{"formula": "Ca2NiRhGe2", "sg": "P-4m2, No. 115", "xc": "ML-DFT-r2SCAN", "highest plasma frequency [eV]": 3.9}